Ge1 O6 Ta2 (C2/c), (100) surface, from the bulk band edges; ML-r²SCAN; ionization potential 5.9 eV
orthorhombic SrCaGe(001)/trigonal Si3N4(10-10) junction; ML-r2SCAN+rVV10 with HSE06 band edges; ΔE_v (SrCaGe relative to Si3N4) 2.7 eV
Ni2 Ti1 Y1 (P4/mmm), (101) surface; ML-RPBE; OH adsorption energy (RPBE) -1.9 eV
Ca8Pt2Al (Immm); ML-r²SCAN; estimated E_gap 0.0 eV
Cr1 Mo3 Zr2 (R-3m); ML-r²SCAN; estimated E_gap 0.0 eV
BiFePtO6 (P-31c); ML-r2SCAN+U; ω_p 1.0 eV
interface of Ga0.625In0.375As with AlSb0.3125As0.6875 grown on In0.375Al0.625As(001); ML-HSE06+SOC (remark: this method failed a lab check); ΔE_c (AlAs0.6875Sb0.3125 relative to In0.375Ga0.625As) 0.7 eV
O12 Ta1 Tm6 (Fmm2); ML-PBEsol; bulk resistivity at room temperature 92 micro-ohm cm
TiCr2 on β-Ga2O3(100); ML-r2SCAN with HSE06 band edges (remark: this method failed a lab check); n-type Schottky barrier 0.2 eV
half-Heusler NbFeSb(110)/cubic GaSb(100) junction; ML-r2SCAN+rVV10 (remark: this method failed a lab check); work of separation 2.2 J m-2
amorphous silicon lanthanum aluminum oxynitride (La/(Si+La+Al) = 0.29, Al/(Si+La+Al) = 0.1, N/(N+O) = 0.33); ML-HSE06 (remark: a learned potential made the glass); estimated E_g (with band tails) 4.3 eV
Mg1 Sc2 Se4 (Fd-3m), point defect Ni(Mg); ML-r2SCAN with HSE06 band edges (remark: further charges may be stable); (0/−) acceptor level above the valence band 1.5 eV
K1 Nb1 O8 P2 (P4/nmm); ML-r²SCAN; static ε_r 9
ordered Cd0.2Zn0.8Se (I-4m2), neutral point defect Va(Se), in the selenium-rich limit; ML-HSE06; formation energy 2.9 eV
Ca1 O6 Os1 Ra2 (Fm-3m), (100) surface; ML-r²SCAN; r²SCAN adsorption energy of C 3.6 eV
ScAl3 on InAlAs2(110); ML-r²SCAN; interfacial energy per unit area (γ_int) 0.7 J m-2